Crystal; Symmetry; Case; Theory; Energy required to interchange two atoms on nearby lattice sites [eV]
orthorhombic In2SiSe; Cmcm; interchange of one In atom and one Si atom, charge: 0; ML-DFT-r2SCAN; 1.14
triclinic Ga15Sn8IrO32 (gallium tin iridium oxide); P1; interchange of one Ir atom and one O atom, charge: 0; ML-DFT-r2SCAN; 3.08